Machine-learning estimates, not calculations

crystal	space group	case	theory	result
hexagonal BN	-	substitutional Se impurity at the N site paired with a B-site vacancy	ML-hybrid DFT (HSE06)	association energy ((Se$_\text{N}$-V$_\text{B}$) (q = -1) from Se$_\text{N}$ (q = +1) + V$_\text{B}$ (q = -2), positive = bound) 6.11 eV
β-Si$_3$N$_4$	#176	substitutional Sn impurity at the Si site paired with a substitutional Zr impurity at the Si site	ML-hybrid DFT (HSE06)	association energy (neutral pair from neutral constituents, positive = bound) -0.09 eV